To the reader: each result here is what a machine-learned model estimates the named functional would give, not a calculation or measurement. Some random noise has been added.

In the surrogate r2SCAN description of bixbyite-type In2O3(110) coated with Ni(001), with 2.8 atoms of F per square nanometre at the boundary (remark: not checked against measurements), the work of separation (relaxed, with the impurity staying on whichever surface gives the lower energy) is 1.5 J/m2.
When one Zn atom in an interstitial position attached to the dopant-decorated vacancy ZnV in Ge (Fd-3m) (remark: all defects neutral) is treated with surrogate HSE06, the interstitial-to-cluster binding energy is 3.59 eV.
For a pair of adjacent defects in germanium comprising Fe on a host lattice site and an interstitial Ru atom, surrogate HSE06 gives the neutral complex binding energy as 2.0 eV.
The short answer is that the surrogate HSE06 defect-pair binding energy (all species neutral, positive for attraction) for the nearest-neighbour pair of a single Co atom replacing Si and Nb on a host lattice site in Si is 2.66 eV.
In surrogate r2SCAN, the minimum segregation energy (interface minus semiconductor interior, at the most favourable site) associated with substitutional Sn on the Si site at the interface of SiGe(001) with an overlayer of Rh2Si (remark: an idealized interface) is -0.2 eV.
The surrogate HSE06 result for the cluster binding energy (isolated neutral vacancy and dopants minus the neutral cluster) of a monovacancy with one P and one Bi substituted in its first shell in Ge is 3.09 eV.
When an extra Sc atom between lattice sites at the buried interface of PdGa-covered Si(001) (remark: an idealized interface) is treated with surrogate r2SCAN, the segregation energy (energy change on moving the dopant from inside the semiconductor to its most stable interface site) is -2.6 eV.
As for S on a host lattice site in the interfacial region of Zn/Ge(001) (remark: an idealized interface), the bulk-to-interface segregation energy with surrogate r2SCAN comes out at -2.6 eV.
For the binding energy (drop in energy from two distant neutral defects to one neutral pair) for a complex of the V_O defect and Pt substituting for Zn at nearest-neighbour separation in crystalline InGaZnO4, with Ga and Zn ordered in rows, the surrogate HSE06 value is 1.41 eV.
The relaxed separation work obtained with surrogate r2SCAN for the Sb(0001)-on-NiSi(011) (MnP structure) interface carrying Cr at 0.83 monolayer coverage (remark: not checked against measurements) is 1.4 J/m².
The relaxed work of adhesion for the Ag(111)-on-Mo-ended A15-type Mo3Si(001) interface carrying 4.2 atoms of C per square nanometre (remark: not checked against measurements), according to surrogate r2SCAN, is 1.5 J/m².
Applied to Si with interstitial Pt sitting right next to substitutional Se, surrogate HSE06 gives the neutral complex binding energy as about 0.95 eV.
The surrogate HSE06 number for the complex binding energy (sum of the two neutral formation energies minus that of the neutral pair) of interstitial N with C at a site normally held by O as its nearest neighbour in anatase TiO2 is 4.1 eV.
The surrogate r2SCAN relaxed separation work for Al(111) in contact with tetragonal zirconia-type HfO2(001) across an interface containing B at 2/3 monolayer coverage (remark: not checked against measurements) is 1.2 J/m2.
Surrogate r2SCAN puts the separation energy per unit area (after relaxation, impurity kept on the side that minimizes the energy) for Rh(111) deposited over B impurities at 1.2e15 cm⁻² on Ta-ended TaN(0001) (tungsten carbide structure) (remark: not checked against measurements) at 5.9 J/m².
Note on the nearest-neighbour configuration of Sb occupying one N site and the Ta interstitial in AlN (P63mc): binding energy (neutral pair relative to its separate neutral parts, positive if bound) with surrogate HSE06 is 1.6 eV.
Turning to Al at a site normally held by Si at the plane of contact between amorphous Y0.6B0.4O1.5 and Si(001) (remark: an idealized interface; a learned potential made the glass), the surrogate r2SCAN segregation energy (energy change on moving the dopant from inside the semiconductor to its most stable interface site) amounts to -0.61 eV.
